{"compound": "HoTa3Mn5Ni3Pd3", "space_group": "Pmmm, no. 47", "method": "ML-r2SCAN", "remark": "4f moments left out", "spin polarisation at Fermi level [%]": -8}